All results below come from a machine-learned surrogate that estimates what the named method would give; none is a calculation or measurement. Some random noise has been added.

For substitutional S paired with the Co interstitial at nearest-neighbour distance in Ge (Fd-3m), we find the surrogate HSE06 pairing energy (isolated neutral defects minus neutral pair, positive if bound) to be 1.5 eV.
In this work, the work of separation (relaxed separated slabs minus the joined interface, per unit area, with the impurity on its preferred side) for the Pt(111)/fluorite-type SrF2(110) interface with 12.8 atoms of F per square nanometre (remark: this method failed a lab check: a work of adhesion's change between two substrates) at the surrogate r2SCAN+rVV10 level is 0.9 J/m².
In this work, the defect-defect binding energy for Hf at a site normally held by Si in the first coordination shell of Zr substituting for Si in Si (remark: all defects neutral) at the surrogate HSE06 level is 1.9 eV.
In the case of the Sc-on-Ge substitution in the first coordination shell of one B atom in an interstitial position in SiGe, ordered as zinc blende (the real alloy is random) (remark: all defects neutral), the binding energy from surrogate HSE06 is 4.19 eV.
Note that the surrogate HSE06 binding energy (cost of moving the two defects far apart, all species neutral) for an extra Cu atom between lattice sites with the Ni-on-Al substitution as its nearest neighbour in zinc-blende AlAs is 0.9 eV.
Entry for S at an interstitial site in the interfacial region of YGa2/SiGe(110) (remark: an idealized interface): surrogate r2SCAN energy of segregation (dopant at the optimal interface site minus dopant in the semiconductor) = about -3.5 eV.
The predicted binding energy (drop in energy from two distant neutral defects to one neutral pair) for a single Pd interstitial paired with a single C interstitial at nearest-neighbour distance in CeO2, using surrogate HSE06, is 3.1 eV.
Estimated work of separation after relaxation for Sn(100) on TaC(001) (rock salt structure) with 11.9 Si atoms per square nanometre between them (remark: not checked against measurements) (surrogate r2SCAN): 0.7 J/m².
For an interstitial Ni atom at the interface that Si(111) forms with Al (remark: an idealized interface), the surrogate r2SCAN segregation energy (minimum dopant energy over interface sites minus its energy within the semiconductor) is -1.5 eV.
For In at a site normally held by Ge at the plane of contact between YSn3 (relaxed from COD 4343790) and Ge(001) (remark: an idealized interface), surrogate r2SCAN gives the interface segregation energy as -1.4 eV.
What does surrogate HSE06 give for the binding energy (cost of moving the two defects far apart, all species neutral) of the 1NN complex of Cr occupying one Ge site with one Sn atom in place of a host Si atom in SiGe, ordered as zinc blende (the real alloy is random)? 0.57 eV.
Next is tetragonal SrTiO3 with the As_O substitutional defect sitting right next to a single Na atom replacing Sr, where surrogate HSE06 puts the neutral complex binding energy at about 2.0 eV.
Note on the Rh2Ge/Si(001) heterointerface hosting the As-on-Si substitution (remark: an idealized interface): interfacial segregation energy with surrogate r2SCAN is about -1.62 eV.
The neutral binding energy (referenced to the two isolated neutral defects, positive if pairing is favoured) that surrogate HSE06 assigns to In at a site normally held by La directly beside an extra Cr atom between lattice sites in La2O3 is about 2.0 eV.
If surrogate r2SCAN is used for In(101)/B-ended CuAl2-type Mo2B(001) with an amount of Cr equivalent to 2/3 ML between film and substrate (remark: not checked against measurements), the resulting impurity-modified work of separation is 2.69 J/m2.
With the surrogate r2SCAN functional, the relaxed separation work for Fe(110) in contact with delafossite-type PdCoO2(01-12) across an interface containing O at an areal density of 12.8 nm^-2 (remark: not checked against measurements) works out to about 0.59 J/m².
Note that the surrogate HSE06 binding energy (drop in energy from two distant neutral defects to one neutral pair) for SiGe, ordered as zinc blende (the real alloy is random) with the Pt_Ge substitutional defect sitting right next to interstitial Cr is about 2.17 eV.
